Estimates from a network trained on simulations for known or invented materials (not first-principles results).

Pd2Y5Zn (I4/mcm) was studied in ML-r2SCAN, where its ħω_p equals 2.14 eV.

Within ML-r2SCAN, Ag5ZnGa4 (P-3) is found to have a ħω_p of 6.65 eV.

Al12Nb (Im-3) was studied in ML-r2SCAN, where its ħω_p equals 4.25 eV.

Within ML-r2SCAN+rVV10, CsPuSe4Zn (P21/m) is found to have a ħω_p of 1.85 eV.